Formula  Space group  Method  Reflectance at a wavelength of 450 nm [%]
LaRh<sub>6</sub>Zn<sub>6</sub>  #71  ML-r2SCAN  55